Surrogate-model predictions

CoSi2 (cobalt disilicide) [Fm-3m], V(Si)-mediated O(Si) diffusion, fluorite-type / ML-estimated r2SCAN / migration barrier: 2.03 eV
HfO2 (hafnium(IV) oxide) [P21/c], Te(i) diffusion, monoclinic, net charge +6 / ML-predicted HSE06 / migration barrier: 2.9 eV
Rh [Fm-3m], Li migration by the vacancy mechanism, fcc, on Rh's site, paired with a vacancy of Rh / surrogate r2SCAN / migration barrier: 1.48 eV
Al2O3 [R-3c], Sc migration by the interstitial mechanism, corundum, charge +3 / ML-r2SCAN / migration barrier: 3.66 eV
ZrO2 (zirconium(IV) oxide) [P21/c], S(i) diffusion, monoclinic, net charge 0 / ML-estimated r2SCAN / migration barrier: 1.8 eV
ZnTe (zinc telluride), Mo(i) diffusion, net charge 0 / estimated HSE06 / migration barrier: 1.07 eV
Sc2O3 (scandium sesquioxide) [Ia-3], W(i) diffusion, bixbyite, net charge +6 / estimated r2SCAN / migration barrier: 2.44 eV
TiO2 [I41/amd], Ta migration by the vacancy mechanism, anatase, on Ti's site, paired with a vacancy of Ti, charge -3 / estimated HSE06 / migration barrier: 2.91 eV